Values estimated by a neural network for real and hypothetical materials (not first-principles results).

We ran ML-RPBE on the (01-12) surface of ZrFe2Ge2P4O16 (space group P3m1) and found that its adsorption energy of H by RPBE is 0.22 eV.
When Tl3Pu2SbSe6 (space group C2/m) is calculated with ML-r2SCANh, the energy of formation is -1.13 eV per atom.
We ran ML-r2SCAN with HSE06 band edges on TiZn3 on CdZnTe2(110) (remark: this method failed a lab check) and found that its electron barrier is 0.54 eV.
We ran ML-r2SCAN+rVV10 on Ni(001) on B-ended VB2(0001) (aluminium diboride structure) (remark: this method failed a lab check) and found that its work of separation is 5.02 J/m².
When InCo3Pd3Ru (space group P312) is calculated with ML-r2SCAN, quasi-harmonic to first order, the mean linear thermal expansion at 300 K by r2SCAN is 12.8 10⁻⁶/K.
When non-crystalline Hf0.65Al0.2Sc0.15OxNy (N/(N+O) = 0.25) is calculated with ML-r2SCAN+rVV10 (remark: a learned potential made the glass), the formation energy is -3.12 eV/atom.
When a LaSi2Ge(100) slab (space group Pnma) is calculated with ML-DFT (r2SCAN), the work function is 3.83 eV.
We ran ML-DFT (r2SCAN) on the (1-10) surface of strontium rhodium silicide Sr2Rh5Si4 (space group P1) and found that its surface energy is 1.39 J/m².
We ran ML-DFT (r2SCAN) on a TiIr3/Si(001) Schottky contact, with segregated S and found that its interface energy is -0.13 J/m².
We ran ML-DFT (r2SCAN) on the (110) surface of Ca5Ti2N6 (space group C2/c) and found that its ionization potential is 2.82 eV.
We ran ML-DFT (r2SCAN) on Co3Ni2PdAu18 (space group P4332) and found that its shear modulus is 27.6 GPa.
We ran ML-r2SCAN+rVV10 on the (001) surface of strontium peroxide (SrO2) (space group I4/mmm) and found that its ionization potential is 5.10 eV.
We ran ML-r2SCAN+rVV10 on a TaN(100) contact to ML GaS and found that its unrelaxed work of separation is 2.09 J/m².
We ran ML-DFT (r2SCAN) on crystalline PbC on amorphous ZrO2 with 4.5 O/nm² between them (remark: a learned potential made the glass; this method failed a lab check) and found that its effective work function is 4.32 eV.
We ran ML-r2SCAN+U on CrFe2SO6 (space group R-3) and found that its bulk modulus is 184 GPa.
When non-crystalline Ti0.93Mg0.07OxNy (N/(N+O) = 0.45) is calculated with ML-r2SCAN+rVV10 (remark: a learned potential made the glass), the density is 4.12 g/cm³.